## Y-Ni-Al compound Y2Ni3Al5 in Cmc21
ML-DFT-r2SCAN results
rms band velocity at the Fermi level: 3.86 ×10⁵ m/s

## hafnium aluminum carbide Hf3AlC2 in P63/mmc
ML-r2SCAN+rVV10 results
rms band velocity at the Fermi level: 6.16 ×10⁵ m/s

## MgRhGe14 in Amm2
ML-DFT-r2SCAN results
rms band velocity at the Fermi level: 4.72 ×10⁵ m/s

## Mn3ZrSi4 in Pmm2
ML-DFT-r2SCAN results
rms band velocity at the Fermi level: 2.80 ×10⁵ m/s

## V9BAsO6 in P4mm
ML-DFT-r2SCAN results
rms band velocity at the Fermi level: 2.05 ×10⁵ m/s

## niobium gallium oxide Nb12GaO20 in I23
ML-DFT-r2SCAN results
rms band velocity at the Fermi level: 1.28 ×10⁵ m/s

## Y-Pt-Al compound YPt3Al9 in R32
ML-DFT-r2SCAN results
rms band velocity at the Fermi level: 6.91 ×10⁵ m/s

## Ca2Ir4GeB3 in P42/mmc
ML-DFT-r2SCAN results
rms band velocity at the Fermi level: 5.18 ×10⁵ m/s